BaSr2BiAs (space group P21/c) by ML-r2SCAN+rVV10 shifted to the HSE06 gap -> birefringence value (Δn) at λ = 589 nm 0.32
SrBiMn2O6 (space group I4mm, No. 107) by ML-r2SCAN+U -> net magnetization 0.746 Bohr magnetons per atom
Zr4HfN2 (space group P4_2/mnm, No. 136) by ML-r2SCAN meta-GGA -> 633 nm reflectance 49.2 %
RbGaSn2F8 (space group P-1, No. 2) by ML-r2SCAN shifted to the HSE06 gap -> theoretical maximum power conversion efficiency of a 0.5 μm thick solar cell from direct absorption 0.0 %
Tm3ZrTa2In6N5 (space group I4mm, No. 107) by ML-r2SCAN meta-GGA -> absorption cross section per unit volume of a small sphere in water from 400 to 700 nm 16.7 μm²/μm³
CaCrLu3O7 (space group Cmme, No. 67), T = 300 K by ML-r2SCAN+U -> percentage contribution of tunneling to thermal conductivity 13.1
RbInCrO6 (space group P-31c, No. 163), T = 300 K by ML-r2SCAN meta-GGA -> polycrystalline lattice thermal conductivity (100 nm grain size) 1.13 W/(m·K)
MgRhCl5 (space group P1) by ML-r2SCAN meta-GGA -> hole DOS mass m_dh 6.3 mₑ